Estimated by a model fitted to DFT

P4/mmm CoPt(101) on R-3m BaGeF6(11-20) / estimated r²SCAN+rVV10 (remark: this method failed a lab check: work of separation) / work of separation W_sep 0.37 J/m2
orthorhombic SrSn(010) covered by cubic Nb(110) / estimated r²SCAN+rVV10 / work of separation W_sep 1.54 J/m2